Machine-learning estimates, not calculations

Q: What does ML-estimated r2SCAN+rVV10 give for trigonal Ti3O (0001) on cubic YMg (111)?
A: The ideal work of separation is 2.9 J/m2.

Task: estimate the ML-estimated r2SCAN+rVV10 result for orthorhombic Al4CO4 (010) on anti-Ruddlesden-Popper Ca4P2O (001).
Answer: ideal work of separation 0.7 J/m2

Task: estimate the ML-estimated r2SCAN+rVV10 result for hexagonal Ta2AlC (0001) on hexagonal SrPd5 (10-10).
Answer: ideal work of separation 5 J/m2

Task: estimate the ML-estimated r2SCAN+rVV10 result for bcc W (110) on orthorhombic V3B4 (110).
Answer: ideal work of separation 5.2 J/m2

Q: What does ML-estimated r2SCAN+rVV10 give for Pnnm CrB4(101) on Pnma SrNbO3(010)?
A: The ideal work of separation is 2.2 J/m2.

Q: What does ML-estimated r2SCAN+rVV10 give for Fd-3m ZnAl2O4(110) on Cmce BaB2Se6(001)?
A: The ideal work of separation is 0.7 J/m2.

Q: What does ML-estimated r2SCAN+rVV10 give for tetragonal MoSi2 (001) on tetragonal TiAl3 (001)?
A: The ideal work of separation is 3.5 J/m2.

Task: estimate the ML-estimated r2SCAN+rVV10 result for rhombohedral Ti5Al2C3 (0001) on ferroelectric orthorhombic ZrO2 (100) (remark: this method failed a lab check: work of separation).
Answer: ideal work of separation 3.3 J/m2

Q: What does ML-estimated r2SCAN+rVV10 give for antifluorite Ir2P (111) on trigonal Ge2Sb2Te5 (0001) (remark: this method failed a lab check: work of separation)?
A: The ideal work of separation is 1.2 J/m2.

Q: What does ML-estimated r2SCAN+rVV10 give for fcc Cu (100) on tetragonal Th2N2Te (103) (remark: this method failed a lab check: work of separation)?
A: The ideal work of separation is 1.6 J/m2.

Q: What does ML-estimated r2SCAN+rVV10 give for Pnma MoGe2(001) on I41md TaP(101)?
A: The ideal work of separation is 3 J/m2.

Q: What does ML-estimated r2SCAN+rVV10 give for Fm-3m LaH2(111) on I41md NbAs(103)?
A: The ideal work of separation is 2.1 J/m2.

Task: estimate the ML-estimated r2SCAN+rVV10 result for bcc Li (110) on hexagonal NiAs (10-11).
Answer: ideal work of separation 2.2 J/m2

Task: estimate the ML-estimated r2SCAN+rVV10 result for C15 HfMo2 (111) on orthorhombic GdAlO3 (110) (remark: this method failed a lab check: work of separation).
Answer: ideal work of separation 2.7 J/m2

Task: estimate the ML-estimated r2SCAN+rVV10 result for I41/amd Mo2N(100) on R-3m TlBiS2(10-14) (remark: this method failed a lab check: work of separation).
Answer: ideal work of separation 2 J/m2

Task: estimate the ML-estimated r2SCAN+rVV10 result for Pmmn RuB2(100) on F-43m InSb(110) (remark: this method failed a lab check: work of separation).
Answer: ideal work of separation 1.4 J/m2

Task: estimate the ML-estimated r2SCAN+rVV10 result for Ti (0001) bonded to antifluorite-type Li2O (110) (remark: this method failed a lab check: a work of adhesion's change between two substrates).
Answer: ideal work of separation 2.2 J/m2

Task: estimate the ML-estimated r2SCAN+rVV10 result for hexagonal Zr5Ge3 (10-10) on tetragonal Cr5B3 (101).
Answer: ideal work of separation 4.4 J/m2

Task: estimate the ML-estimated r2SCAN+rVV10 result for hexagonal MoN (10-10) on L-Mg2NF (001) (remark: this method failed a lab check: work of separation).
Answer: ideal work of separation 1.9 J/m2

Q: What does ML-estimated r2SCAN+rVV10 give for tetragonal PaAs2 (001) on orthorhombic ZrPtGe (001)?
A: The ideal work of separation is 2.1 J/m2.

Task: estimate the ML-estimated r2SCAN+rVV10 result for Ni (001) bonded to orthorhombic perovskite-type LaGaO3 (010) (remark: this method failed a lab check: a work of adhesion's change between two substrates).
Answer: ideal work of separation 2.4 J/m2

Q: What does ML-estimated r2SCAN+rVV10 give for Pnma LaCrO3(001) on Cmcm Gd3NbO7(100)?
A: The ideal work of separation is 1.7 J/m2.

Task: estimate the ML-estimated r2SCAN+rVV10 result for Pm-3m Pd3Sn(110) on Pnma Cr3C(001).
Answer: ideal work of separation 4.2 J/m2

Q: What does ML-estimated r2SCAN+rVV10 give for sillenite Bi12SiO20 (100) on cubic Rb2TeCl6 (100)?
A: The ideal work of separation is 0.3 J/m2.

Q: What does ML-estimated r2SCAN+rVV10 give for P6/mmm LaCu2(10-10) on Pnma BaCu2Se2(001) (remark: this method failed a lab check: work of separation)?
A: The ideal work of separation is 2.6 J/m2.

Q: What does ML-estimated r2SCAN+rVV10 give for hexagonal La (0001) on orthorhombic RuP2 (010) (remark: this method failed a lab check: work of separation)?
A: The ideal work of separation is 2.8 J/m2.

Q: What does ML-estimated r2SCAN+rVV10 give for L12 NbRh3 (100) on scheelite-type HfGeO4 (001) (remark: this method failed a lab check: work of separation)?
A: The ideal work of separation is 2.1 J/m2.

Q: What does ML-estimated r2SCAN+rVV10 give for cubic LaCd (110) on tetragonal AgLaOS (001) (remark: this method failed a lab check: work of separation)?
A: The ideal work of separation is 2.3 J/m2.

Task: estimate the ML-estimated r2SCAN+rVV10 result for α-V2C (110) on orthorhombic Ca2Si (001) (remark: this method failed a lab check: work of separation).
Answer: ideal work of separation 2.4 J/m2

Task: estimate the ML-estimated r2SCAN+rVV10 result for rutile RuO2 (110) on cubic ScPdSb (100) (remark: this method failed a lab check: work of separation).
Answer: ideal work of separation 2.7 J/m2

Task: estimate the ML-estimated r2SCAN+rVV10 result for cubic V3Sn (100) on cubic RuSi (100) (remark: this method failed a lab check: work of separation).
Answer: ideal work of separation 4.5 J/m2

Task: estimate the ML-estimated r2SCAN+rVV10 result for Fm-3m Rb2O(111) on P63/mmc MoTe2(0001).
Answer: ideal work of separation 0.3 J/m2